# A fitted model's guesses for materials that may not exist (not simulated directly)

glassy (La2O3)0.399(SiO2)0.601; ML-r²SCAN+rVV10 (remark: a learned potential made the glass); ρ: 5.0 g/cc
amorphous Zr71Co29; ML-r²SCAN (remark: a learned potential made the glass); ρ: 7.1 g/cc
glassy (B2O3)0.325(GeO2)0.424(SiO2)0.252; ML-r²SCAN+rVV10 (remark: a learned potential made the glass); ρ: 2.6 g/cc
amorphous Si75Li18Zr7 oxide; ML-r²SCAN+rVV10 (remark: a learned potential made the glass); ρ: 2.5 g/cc
amorphous Te67Ga15Zn9Nb9 oxide; ML-r²SCAN+rVV10 (remark: a learned potential made the glass); ρ: 5.3 g/cc
glassy Co45W7B37C11 (at.%); ML-r²SCAN (remark: a learned potential made the glass); ρ: 8.6 g/cc
amorphous Fe63Ni15B22; ML-r²SCAN (remark: a learned potential made the glass); ρ: 7.5 g/cc
amorphous Sn80Ga11W9 oxide; ML-r²SCAN+rVV10 (remark: a learned potential made the glass); ρ: 6.5 g/cc
amorphous Se74Mg26 oxide; ML-r²SCAN+rVV10 (remark: a learned potential made the glass); ρ: 4.0 g/cc
glassy Si₀.₆₉B₀.₂₄Zr₀.₀₇O₁.₃₉N₀.₃₃; ML-r²SCAN+rVV10 (remark: a learned potential made the glass); ρ: 2.5 g/cc
glassy Ta33Ge21Se46 (at.%); ML-r²SCAN+rVV10 (remark: a learned potential made the glass); ρ: 8.2 g/cc
glassy (SiO2)0.786(BaO)0.194(Nb2O5)0.02; ML-r²SCAN+rVV10 (remark: a learned potential made the glass); ρ: 3.1 g/cc
non-crystalline Co79Nb8Fe4B9 (at.%); ML-r²SCAN (remark: a learned potential made the glass); ρ: 8.6 g/cc
glassy Hf7Ge19Si25Te49 (at.%); ML-r²SCAN+rVV10 (remark: a learned potential made the glass); ρ: 5.0 g/cc
amorphous Ni oxynitride with 56% N; ML-r²SCAN+rVV10 (remark: a learned potential made the glass); ρ: 6.1 g/cc
glassy (BaO)0.936(Al2O3)0.064; ML-r²SCAN+rVV10 (remark: a learned potential made the glass); ρ: 5.4 g/cc
glassy (ZrO2)0.901(Lu2O3)0.099; ML-r²SCAN+rVV10 (remark: a learned potential made the glass); ρ: 6.2 g/cc
glassy (TeO2)0.84(SnO2)0.16; ML-r²SCAN+rVV10 (remark: a learned potential made the glass); ρ: 5.7 g/cc
glassy (WO3)0.718(Al2O3)0.192(B2O3)0.09; ML-r²SCAN+rVV10 (remark: a learned potential made the glass); ρ: 4.6 g/cc
glassy (SnO2)0.869(In2O3)0.047(ZrO2)0.084; ML-r²SCAN+rVV10 (remark: a learned potential made the glass); ρ: 6.5 g/cc
amorphous Ge20Sn6Te74; ML-r²SCAN+rVV10 (remark: a learned potential made the glass); ρ: 5.6 g/cc
amorphous Fe56P17Si16Zr11; ML-r²SCAN (remark: a learned potential made the glass); ρ: 6.5 g/cc
amorphous Zr94Ta6 oxide; ML-r²SCAN+rVV10 (remark: a learned potential made the glass); ρ: 5.7 g/cc
amorphous Ge41Si26As9Se24; ML-r²SCAN+rVV10 (remark: a learned potential made the glass); ρ: 4.4 g/cc
non-crystalline Fe75Ta4B21 (at.%); ML-r²SCAN (remark: a learned potential made the glass); ρ: 8.0 g/cc
glassy Ge26Sb15Te59 (at.%); ML-r²SCAN+rVV10 (remark: a learned potential made the glass); ρ: 5.6 g/cc
glassy (In2O3)0.274(SnO2)0.519(Ga2O3)0.207; ML-r²SCAN+rVV10 (remark: a learned potential made the glass); ρ: 6.4 g/cc
glassy Ga22Ge35Se43 (at.%); ML-r²SCAN+rVV10 (remark: a learned potential made the glass); ρ: 4.9 g/cc
glassy Ge27Se50S23 (at.%); ML-r²SCAN+rVV10 (remark: a learned potential made the glass); ρ: 3.6 g/cc
glassy (ZnO)0.901(Ga2O3)0.099; ML-r²SCAN+rVV10 (remark: a learned potential made the glass); ρ: 5.4 g/cc
glassy Ge20Si30S50 (at.%); ML-r²SCAN+rVV10 (remark: a learned potential made the glass); ρ: 2.5 g/cc
glassy (TiO2)0.67(MgO)0.188(SnO2)0.094(Ga2O3)0.047; ML-r²SCAN+rVV10 (remark: a learned potential made the glass); ρ: 4.2 g/cc